# Neural-network predictions for real and hypothetical materials (not simulated directly)

La2RuCuN [P-31m]; ML-r²SCAN; elastic shear modulus 33 GPa
NaCu7In8S16 [I-4]; ML-r²SCAN; elastic shear modulus 24 GPa
Sr4GdAl3O11 [Pmmm]; ML-r²SCAN; elastic shear modulus 94 GPa
Y3Si2B14 [Pm]; ML-r2SCAN+rVV10; elastic shear modulus 116 GPa
Nb4V3Mo4 [C2/m]; ML-GGA-PBEsol; elastic shear modulus 58 GPa
Sc2InHgB2 [P31m]; ML-r2SCAN+rVV10; elastic shear modulus 64 GPa
Mn3Ir5 [Cmmm]; ML-r²SCAN; elastic shear modulus 153 GPa
NaZn2FeInO5 [R3m]; ML-r2SCAN+U; elastic shear modulus 43 GPa
MgCdSi2As4 [I-4]; ML-r2SCAN+rVV10; elastic shear modulus 33 GPa
LaTa5In4S12 [Cmmm]; ML-r²SCAN; elastic shear modulus 27 GPa
LiTb2CuN2 [P42/mnm]; ML-r2SCAN+rVV10; elastic shear modulus 71 GPa
Ba4Nb2O9 [P-3m1]; ML-r²SCAN; elastic shear modulus 37 GPa